Estimates for ideal, clean interfaces

Calculations on BaF2(111) with a VRh3(100) overlayer with surrogate r2SCAN+rVV10 (remark: this method failed a lab check: work of separation) yield an interface separation energy of 1 J/m^2. With surrogate r2SCAN+rVV10, we obtain for Ccce AuSn4(110) on Im-3m Nb(110) an interface separation energy of 2.8 J/m^2. Calculations on Sc5Ge3(10-10) with a Sn(100) overlayer with surrogate r2SCAN+rVV10 yield an interface separation energy of 2.1 J/m^2. With surrogate r2SCAN+rVV10, we obtain for Sr2Ge(100) with a Ti(0001) overlayer (remark: this method failed a lab check: work of separation) an interface separation energy of 1.5 J/m^2. Calculations on Aea2 Si2CN4(100) on Fm-3m Mg2Sn(111) with surrogate r2SCAN+rVV10 yield an interface separation energy of 1 J/m^2. With surrogate r2SCAN+rVV10, we obtain for NiAl(110) on top of B-terminated rhenium diboride-type ReB2(0001) (remark: this method has passed no lab check, and failed one on pairs that react) a work of interfacial separation per unit area of 2.7 J/m^2. With surrogate r2SCAN+rVV10, we obtain for SrPd5(10-10) with a Ta3B2(111) overlayer an interface separation energy of 5 J/m^2. With surrogate r2SCAN+rVV10, we obtain for ScPt3(111) with a ThNi2(0001) overlayer an interface separation energy of 3.8 J/m^2. With surrogate r2SCAN+rVV10, we obtain for MgB2(10-11) with a hexagonal Co(0001) overlayer an interface separation energy of 3.8 J/m^2. With surrogate r2SCAN+rVV10, we obtain for AlAsO4(0001) with a Si(111) overlayer an interface separation energy of 1.7 J/m^2. With surrogate r2SCAN+rVV10, we obtain for Fm-3m Al(110) on I-42d CuGaSe2(110) (remark: this method failed a lab check: work of separation) an interface separation energy of 1 J/m^2. Calculations on Co2Si(100) with a TaC(100) overlayer with surrogate r2SCAN+rVV10 yield an interface separation energy of 4.4 J/m^2. With surrogate r2SCAN+rVV10, we obtain for tetragonal BaTiO3(110) with a ScGe2(010) overlayer (remark: this method failed a lab check: work of separation) an interface separation energy of 1.5 J/m^2. With surrogate r2SCAN+rVV10, we obtain for Hf(0001) on top of TiO2(100) (rutile type) (remark: this method failed a lab check: a work of adhesion's change between two substrates) a work of interfacial separation per unit area of 2.8 J/m^2. With surrogate r2SCAN+rVV10, we obtain for Ge2Sb2Te5(0001) with a NbSe2(0001) overlayer (remark: this method failed a lab check: work of separation) an interface separation energy of 0.3 J/m^2. With surrogate r2SCAN+rVV10, we obtain for Re(0001) on top of CuAl2-type Ni2B(112) (remark: this method has passed no lab check, and failed one on pairs that react) a work of interfacial separation per unit area of 5 J/m^2.